| Crystal | Symmetry | System | Functional | Heat capacity weighted anharmonic linewidth percent of frequency |
|---|---|---|---|---|
| Ca2SrBr6 | #162 | at 300 K | ML-r2SCAN+rVV10 | 3.2 |
| Fe3Ac7O13Cl | #161 | at 300 K | ML-r2SCAN+U | 5.2 |
| RbCaI3 | #63 | at 300 K | ML-r2SCAN+rVV10 | 5.8 |
| Ga2Si2O7 | #173 | at 300 K | ML-DFT (r2SCAN) | 1.4 |
| Ba2Cd(BO3)2 | #12 | at 300 K | ML-DFT (r2SCAN) | 3.5 |
| CaHgO2 | #166 | at 300 K | ML-DFT (r2SCAN) | 1.8 |
| MgP2O2F6 | #1 | at 300 K | ML-r2SCAN+U | 4.5 |
| MgNi7Br2Cl14 | #5 | at 300 K | ML-r2SCAN+U | 2.0 |
| Li2ZrMn6Si3O18 | #5 | at 300 K | ML-DFT (r2SCAN) | 2.7 |
| Sr2NbSe4Cl | #57 | at 300 K | ML-r2SCAN+U | 3.0 |
| LaPO4 | #88 | at 300 K | ML-DFT (r2SCAN) | 1.5 |
| CsHgF4 | #13 | at 300 K | ML-r2SCAN+U | 7.9 |